# Learned estimates of DFT results for real and hypothetical materials (not simulated directly)

[ML-r2SCAN+U] TaSr2KO5(100) slab in Immm: surface energy = 0.84 J/m2
[ML-DFT-HSE06] Ca5Te4S in Imm2, Te on Ca's site (remark: further charges may be stable): transition level above valence band (+1/0) = 0.54 eV
[an ML model of the study of a defect (r2SCAN+rVV10, against HSE06's band edges)] Ge3SeS2 in P21/m, interstitial H (remark: further charges may be stable): defect's formation energy in mid-gap, under the growth that favours it = 1.45 eV
[ML-r2SCAN+rVV10] GaGeAs2(010) slab in Cm, from the bulk band edges: ionization potential = 4.93 eV
[ML-r2SCAN+rVV10 with HSE06 band edges] C49 ZrSi2(001)/rhombohedral Bi2Te2Se(0001) interface (remark: this method failed a lab check): electron barrier = -0.76 eV
[ML-HSE06 + spin-orbit coupling] GaSb/Ga0.9375Al0.0625As0.6875Sb0.3125 heterojunction on InAs(110) (remark: this method failed a lab check): electron barrier from the first layer into the second = -0.76 eV
[ML-r2SCAN+rVV10] hexagonal AuSn(10-11) on cubic KBr(100) (remark: this method failed a lab check): work of separation = 0.37 J/m²
[ML-r2SCAN+D3] a-Ga8Ge18Se60Si14 (remark: a learned potential made the glass): formation energy = -0.33 eV/atom
[ML-r2SCAN+rVV10] Hf2HoLi2Cs2Br15 in P-31c: electron effective mass = 6.4 m_e
[ML-DFT-r2SCAN] Ag5SnSe6 in C2/m (remark: without LO-TO splitting): highest zone-center phonon = 190 cm-1
[ML-HSE06 + spin-orbit coupling] In0.125Al0.375Ga0.5As0.125P0.875/GaAs heterojunction on ZnSe(001) (remark: this method failed a lab check): electron barrier from the first layer into the second = -0.08 eV
[ML-HSE06 + spin-orbit coupling] In0.4375Al0.5Ga0.0625P/In0.3125Al0.25Ga0.4375P on AlAs(110) (remark: this method failed a lab check): electron barrier from the first layer into the second = 0.10 eV
[ML-DFT-HSE06] In3Zr7Hf3Si4S in P6_3/mcm: predicted band gap = 0.00 eV
[ML-HSE06 on a learned potential's paths] Zn2WO3Br2 in Pccn, Br diffusion via vacancies, ion charge: -1, path: the easiest: migration barrier = 0.82 eV
[ML-r2SCAN with HSE06's shift] amorphous Al56Mo24Ca20 oxide (remark: a learned potential made the glass; this method failed a lab check): predicted Tauc gap = 4.24 eV
[ML-r2SCAN+rVV10] Al6AsP5 in P31m, neutral P vacancy, P-rich: formation energy = 4.61 eV
[ML-DFT-r2SCAN] PbCa3C in Pm-3m: bulk modulus = 45.6 GPa
[ML-DFT-r2SCAN] ZnAuCr2(010) slab in P2_1/m: adsorption energy of Cl by r2SCAN = -1.55 eV
[ML-r2SCAN+rVV10 with HSE06 band edges] film of Pt(001) on Ta3N5(011): electron barrier = 0.59 eV
[an ML model of the study of a defect (r2SCAN, against HSE06's band edges)] B4As3P in Pmn2_1, interstitial H (H_i) (remark: further charges may be stable): defect's formation energy in mid-gap, under the growth that favours it = 2.82 eV
[ML-r2SCAN+rVV10] TaN(100) contact to 1L α-In2Se3 (tetrahedral In down): unrelaxed work of separation = 2.85 J/m²
[ML-r2SCAN+rVV10] film of CuZn(110) on CdF2(111) (remark: this method failed a lab check): work of separation = 0.70 J/m²
[ML-r2SCAN, quasi-harmonic to first order] ordered Rb0.25K0.75Li3SiO4 in I4/m: mean linear thermal expansion at 300 K by r2SCAN = 18.2 10⁻⁶/K
[ML-DFT-r2SCAN] AlCu8Si2(0001) slab in P-3m1: work function = 4.65 eV
[ML-r2SCAN+rVV10 with HSE06 band edges] La(111) on PbWO4(001) (scheelite structure): electron barrier = 0.87 eV
[ML-DFT-r2SCAN] a-Si0.83Zr0.17OxNy (N/(N+O) = 0.44) (remark: a learned potential made the glass): static dielectric constant = 8.3
[ML-DFT-r2SCAN] ZnSi2N3 in Cmc2_1, neutral N vacancy (V_N), in the nitrogen-rich limit: formation energy = 4.15 eV
[ML-r2SCAN on a learned potential's paths] NH4RbSO4 in Pnma, H_i migration, ion charge: 2, path: the easiest: migration barrier = 0.27 eV
[ML-r2SCAN+rVV10 with HSE06 band edges] cubic CaO(100)/tetragonal SrS2(100): valence offset (film less substrate) = -1.58 eV
[ML-DFT-r2SCAN] HfO2 with a BiLa overlayer (remark: a learned potential made the glass; this method failed a lab check): effective work function = 3.34 eV
[ML-DFT-r2SCAN] MgBa3GeN4 in Pnna: mean linear thermal expansion at 300 K = 11.3 ppm/K
[ML-DFT-HSE06] CaZrO3 in Pnma, As on Zr's site (remark: further charges may be stable): transition level above valence band (+1/0) = 3.56 eV